Estimates from a network trained on simulations for materials that may not exist

ML-r2SCAN+rVV10 run on BaIr2Sn2 (I4/mmm) finished: E_form = -0.46 eV atom⁻¹
ML-r²SCAN run on HfBTe14Pd4Rh3 (P4/n), (001) surface finished: surface energy γ = 0.23 J/m^2
an ML model of a dielectric-dependent hybrid+SOC run on interface of PbSn0.5Ti0.5O3 with AgTaO3 on NaTaO3(001) (remark: this method failed a lab check) finished: conduction-band offset (second layer minus the first layer) = -0.11 eV
ML-r2SCAN+rVV10 run on amorphous Mg–In–Se (5 at.% Mg, 5 at.% In and 90 at.% Se) (remark: a learned potential made the glass) finished: formation energy = -0.07 eV atom⁻¹
ML-r2SCAN with HSE06 band edges run on Mg/CdS(0001) Schottky junction (remark: this method failed a lab check) finished: n-type Schottky barrier height = -0.33 eV
ML-r2SCAN+rVV10 run on Tl(0001)/β-gallia-structured Ga2O3(100) interface (remark: this method failed a lab check) finished: ideal work of separation = 0.49 J/m^2
ML-r2SCAN+rVV10 run on amorphous Zn52Sb48 oxide (remark: a learned potential made the glass) finished: Young modulus = 91 GPa
ML-HSE06 run on Bi4CdO7 (I-43m) finished: estimated VBM–CBM gap = 3.51 eV
ML-r2SCAN+rVV10 run on PbSi9 (P-1) finished: E_form = 0.06 eV atom⁻¹
ML-r2SCAN with HSE06's shift run on amorphous In–As–Te–Se (24 at.% In, 28 at.% As, 19 at.% Te and 29 at.% Se) (remark: a learned potential made the glass; this method failed a lab check) finished: estimated optical gap E_opt from Tauc extrapolation = 0.95 eV
ML-HSE06 run on BaCa(O2)(OH)2 (C2/m) finished: estimated VBM–CBM gap = 4.63 eV
ML-r²SCAN run on Rb3Y2(AsO4)3 (C2), for T = 300 K finished: monoisotopic lattice thermal conductivity = 1.10 W/m-K
ML-r2SCAN and HSE06 run on Lu2Cu2HgO6 (P-1) finished: low-frequency dielectric constant = 11.1
ML-r²SCAN run on Ca2Ho3ErTi2N8 (Cm), (010) surface finished: surface energy γ = 1.78 J/m^2
ML-r2SCAN+rVV10 with HSE06 band edges run on Ba(110) on Si-ended La2SiO5(010) (X1 oxyorthosilicate structure) finished: n-type Schottky barrier height = 0.98 eV
ML-r2SCAN with HSE06 band edges run on Mg2Ge (Immm), Ti replacing Mg (Ti_Mg), defect formation energy minimized over growth conditions (remark: further charges may be stable) finished: E_form (E_F at midgap) = 0.93 eV
ML-r²SCAN run on MnAlSi2 (P2_1), (001) surface finished: surface energy γ = 1.68 J/m^2
ML-HSE06 run on amorphous Sb60Al31Ti9 oxynitride with 31% N (remark: a learned potential made the glass) finished: estimated electronic gap counting tail states = 2.81 eV
ML-r²SCAN run on PdHfO2 (R-3m), (12-32) surface finished: surface energy γ = 1.11 J/m^2
ML-PBE0 run on LaZrPO6 (P312) finished: low-frequency dielectric constant = 20.9
ML-r²SCAN run on Ca4In2Rh (C2/c) finished: E_form = -0.46 eV atom⁻¹
ML-r2SCAN+rVV10 with HSE06 band edges run on P63/mmc K3As(0001) on F-43m BAs(111)B finished: valence-band offset (film minus the substrate) = -0.39 eV
ML-r2SCAN with HSE06 band edges run on TaMoN/4H-SiC(000-1) Schottky junction (remark: this method failed a lab check) finished: n-type Schottky barrier height = 1.27 eV
ML-r²SCAN run on Ca2La8In6PdAu6 (Pmm2) finished: B_0 = 61 GPa